A fitted model's guesses for known or invented materials (not calculations).

formula; theory; remark; estimated Tauc gap [eV]
amorphous Y50Al19Hf16B15 oxide; ML-r2SCAN with HSE06's shift; "a learned potential made the glass; this method failed a lab check"; 5.75
amorphous Zr54Hf24Si22 oxide; ML-r2SCAN with HSE06's shift; "a learned potential made the glass; this method failed a lab check"; 5.33
glassy 59.4MgO–36.5ZnO–4.2B2O3 (mol%); ML-r2SCAN with HSE06's shift; "a learned potential made the glass; this method failed a lab check"; 3.29
glassy Ge24Si5Se40Te31; ML-r2SCAN with HSE06's shift; "a learned potential made the glass; this method failed a lab check"; 0.99
glassy W23As39Sb14Te24; ML-r2SCAN with HSE06's shift; "a learned potential made the glass; this method failed a lab check"; 1.13
amorphous Si87Hf13 oxide; ML-r2SCAN with HSE06's shift; "a learned potential made the glass; this method failed a lab check"; 6.60
glassy Te23Se77; ML-r2SCAN with HSE06's shift; "a learned potential made the glass; this method failed a lab check"; 1.03
amorphous Si55Cu27Y13Zn5 oxide; ML-r2SCAN with HSE06's shift; "a learned potential made the glass; this method failed a lab check"; 4.61
amorphous Ti63Zr37 oxide; ML-r2SCAN with HSE06's shift; "a learned potential made the glass; this method failed a lab check"; 4.14
amorphous Si62La20Al18 oxide; ML-r2SCAN with HSE06's shift; "a learned potential made the glass; this method failed a lab check"; 6.60
glassy 35.1Al2O3–46.3GeO2–14.2Na2O–4.5TiO2 (mol%); ML-r2SCAN with HSE06's shift; "a learned potential made the glass; this method failed a lab check"; 4.70
glassy 56.5Ta2O5–17.4Al2O3–26.1SiO2 (mol%); ML-r2SCAN with HSE06's shift; "a learned potential made the glass; this method failed a lab check"; 4.85
amorphous Zr57La43 oxynitride with 11% N; ML-r2SCAN with HSE06's shift; "a learned potential made the glass; this method failed a lab check"; 3.90
glassy Ge31Ga27As9Se33; ML-r2SCAN with HSE06's shift; "a learned potential made the glass; this method failed a lab check"; 0.88
glassy Ge19Sn25Se56; ML-r2SCAN with HSE06's shift; "a learned potential made the glass; this method failed a lab check"; 1.15
amorphous W82Y18 oxide; ML-r2SCAN with HSE06's shift; "a learned potential made the glass; this method failed a lab check"; 4.18
glassy 38.9Al2O3–61.1SrO (mol%); ML-r2SCAN with HSE06's shift; "a learned potential made the glass; this method failed a lab check"; 5.00
glassy Ag52S48; ML-r2SCAN with HSE06's shift; "a learned potential made the glass; this method failed a lab check"; 1.30
glassy 41.8Al2O3–50.7SiO2–7.5La2O3 (mol%); ML-r2SCAN with HSE06's shift; "a learned potential made the glass; this method failed a lab check"; 6.56
glassy Sb29Ge30Se41; ML-r2SCAN with HSE06's shift; "a learned potential made the glass; this method failed a lab check"; 0.60
glassy Ge18Sb29Se53; ML-r2SCAN with HSE06's shift; "a learned potential made the glass; this method failed a lab check"; 1.02
amorphous S oxynitride with 14% N; ML-r2SCAN with HSE06's shift; "a learned potential made the glass; this method failed a lab check"; 5.03
glassy Si5Te40S55; ML-r2SCAN with HSE06's shift; "a learned potential made the glass; this method failed a lab check"; 0.86
glassy 88.7Nb2O5–11.3TiO2 (mol%); ML-r2SCAN with HSE06's shift; "a learned potential made the glass; this method failed a lab check"; 4.13